Values estimated by a neural network for real and hypothetical materials.

With ML-r²SCAN+rVV10 with HSE06 band edges, we obtain for interstitial F in SrPb2F6 (space group P-1) (in the growth that favours it most) (remark: further charges may be stable) a formation energy with Fermi level in mid gap of -0.28 eV.

With ML-r²SCAN+rVV10, we obtain for melt-quenched amorphous Sn0.31Ta0.3Se0.39 (remark: a learned potential made the glass) a density of 8.13 g/cm³.

With ML-HSE, we obtain for N_O in Al2Ge2O7 (space group No. 14) (remark: further charges may be stable) a transition level above valence band (0/-1) of 2.85 eV.

With ML-r²SCAN, we obtain for Tl9ScMn3O12 (space group Pm) a shear modulus of 13.3 GPa.

With ML-HSE, we obtain for AuRhAl2Sr2Ba2 (space group No. 115) an estimated band gap of 0.00 eV.

Calculations on a film of tetragonal BaHfN2 (001) on tetragonal BaTiO3 (100) with ML-r²SCAN+rVV10 with HSE06 band edges yield a valence offset (film less substrate) of 1.21 eV.

With ML-r²SCAN+rVV10 with HSE06 band edges, we obtain for a bcc K (110) contact to orthorhombic SrBi2Ta2O9 (100) (remark: this method failed a lab check) an electron barrier of 0.43 eV.

Calculations on AlTh4B7O20 (space group No. 63) with ML-r²SCAN (remark: without LO-TO splitting) yield a top optical phonon of 1173 cm-1.

With ML-r²SCAN+rVV10, we obtain for the Ru (0001)/WC-terminated W2C (110) (ζ-Fe2N structure) interface (remark: this method failed a lab check) a work of separation of 4.96 J/m².

With ML-r²SCAN, we obtain for Rh and Sr on each other's sites in Sr2RhN2 (space group I4/mmm) (charge: 0) an energy to exchange two nearby atoms of 5.03 eV.

With ML-r²SCAN+rVV10, we obtain for the (010) surface of BiN5 (space group Cmc21) an ionization energy of 6.61 eV.

With ML-r²SCAN, we obtain for PdNi3ScSi(11-1) (space group No. 10) an adsorption energy of NH3 by r2SCAN of -1.21 eV.

Calculations on Ba2Sr12CaY6Se15 (space group C2/m) with ML-r²SCAN yield a phonon-limited resistivity at 300 K of 61 μΩ cm.

Calculations on Cd(0001) on La2SiO5(100) (X1 oxyorthosilicate structure) with ML-r²SCAN+rVV10 with HSE06 band edges yield an electron barrier of 2.55 eV.

Calculations on a film of α-ZnAl2S4 (110) on cubic InP (110) with ML-r²SCAN+rVV10 (remark: this method failed a lab check) yield a work of separation of 0.60 J/m².

Calculations on U2O9Gd2 (space group No. 64) with ML-r²SCAN+U and HSE06 yield a static permittivity of 16.8.

Calculations on Ru2P2S (space group No. 36) with ML-r²SCAN+rVV10 yield a bulk modulus of 197 GPa.

Calculations on NaAg3S2 (space group C2/m) with ML-r²SCAN yield a hole mass of 0.79 m_e.

Calculations on melt-quenched amorphous Si0.66Ta0.26Li0.08O2.01 with ML-r²SCAN+rVV10 (remark: a learned potential made the glass) yield a formation energy of -2.94 eV/atom.

Calculations on NiCa2SrAt2N2 (space group No. 161) with ML-r²SCAN+rVV10 yield an estimated band gap of 1.09 eV.

With ML-r²SCAN, we obtain for Rh3OsGe (space group No. 63) a shear modulus of 105 GPa.

Calculations on RhAcTeO6 (space group No. 149) with ML-r²SCAN yield a hole mass of 5.4 m_e.

With ML-r²SCAN, we obtain for Pb5Pd15Sc4K4O48 (space group No. 2) a mean linear thermal expansion at 300 K of 7.7 ppm/K.

With ML-r²SCAN, we obtain for Mg2SiB2 (space group No. 123) a phonon-limited resistivity at 300 K of 9.1 μΩ cm.